Surrogate-model predictions

ML-r²SCAN predicts that Cd_{i} diffusion in cubic MgO (magnesium oxide) in Fm-3m (rock-salt, 2+ charge state) has a migration barrier of 1.06 eV.

estimated r²SCAN gives diffusion of nitrogen-site chlorine via nitrogen vacancies in hexagonal GaN (gallium nitride) in P6_3mc (wurtzite, 3+ charge state) a migration barrier of 3.86 eV.

ML-estimated r²SCAN predicts that Te migration by the interstitial mechanism in Al2O3 in C2/m (θ-phase, charge +6) has a migration barrier of 3.07 eV.

ML-estimated HSE06 predicts that Fe_{i} diffusion in cubic Y3Al5O12 (YAG) in Ia-3d (garnet, 1+ charge state) has a migration barrier of 0.56 eV.

ML-estimated r²SCAN predicts that Ru migration by the interstitial mechanism in In2O3 in Ia-3 (bixbyite, charge 0) has a migration barrier of 1.63 eV.

surrogate r²SCAN gives Ca migration by the vacancy mechanism in TaN in P-6m2 (WC-type, on N's site, paired with a vacancy of N) a migration barrier of 4.58 eV.

ML-estimated r²SCAN predicts that diffusion of niobium-site phosphorus via niobium vacancies in cubic Nb (niobium) in Im-3m (bcc) has a migration barrier of 1.14 eV.

ML-predicted HSE06 predicts that Te_{i} diffusion in tetragonal TiO2 (titanium dioxide) in I4_1/amd (anatase, 2+ charge state) has a migration barrier of 1.27 eV.

surrogate HSE06 gives diffusion of lanthanum-site niobium via lanthanum vacancies in trigonal La2O3 (lanthanum oxide) in P-3m1 (hexagonal, 1- charge state) a migration barrier of 2.07 eV.

estimated HSE06 gives Pd_{i} diffusion in orthorhombic HfO2 (hafnium oxide) in Pca2_1 (polar orthorhombic, 3+ charge state) a migration barrier of 2.74 eV.

ML-predicted r²SCAN predicts that diffusion of boron-site silver via boron vacancies in cubic BAs (boron arsenide) in F-43m (zinc-blende, 1+ charge state) has a migration barrier of 3.37 eV.

surrogate r²SCAN predicts that N_{i} diffusion in cubic ZnTe (zinc telluride) in F-43m (zinc-blende, 1+ charge state) has a migration barrier of 0.76 eV.

ML-estimated r²SCAN gives Mo migration by the interstitial mechanism in HfSiO4 in I41/amd (zircon-type, charge +1) a migration barrier of 0.78 eV.

surrogate r²SCAN predicts that diffusion of carbon-site rhenium via carbon vacancies in cubic C (carbon) in Fd-3m (diamond-cubic, 1+ charge state) has a migration barrier of 7.99 eV.

ML-estimated HSE06 gives diffusion of oxygen-site tellurium via oxygen vacancies in monoclinic ZrO2 (zirconia) in P2_1/c (monoclinic, 2+ charge state) a migration barrier of 2.62 eV.

ML-r²SCAN predicts that diffusion of germanium-site chlorine via germanium vacancies in cubic Ge (germanium) in Fd-3m (diamond-cubic, 1- charge state) has a migration barrier of 1.55 eV.